Wherever a method is named below, the value is a machine-learned estimate of what it would give, not a calculation or measurement. Some random noise has been added.

The ML-HSE06 number for the neutral binding energy (referenced to the two isolated neutral defects, positive if pairing is favoured) of an extra F atom between lattice sites next to the Sb-on-P substitution in InP is 0.6 eV.
For the binding energy (energy released when two neutral defects form a neutral pair) of ZnO (P63mc) containing the Li_i defect and the S-on-O substitution as nearest neighbours, ML-HSE06 yields about -0.2 eV.
Entry for a cluster of two Be and one S substituted next to a vacancy in Si (Fd-3m): ML-HSE06 total complex binding energy (summed formation energies of the neutral constituents minus that of the neutral cluster) = 6.1 eV.
When a cluster of one Sn and two Mg substituted next to a vacancy in Ge is treated with ML-HSE06, the total binding energy (energy released on assembling the neutral cluster from isolated neutral defects) is 3.80 eV.
For the first-neighbour pair formed by an extra Au atom between lattice sites and a single Ru atom replacing Sr in tetragonal SrTiO3, we find the ML-HSE06 defect binding energy (pair and separate parts all uncharged, positive means bound) to be 4.42 eV.
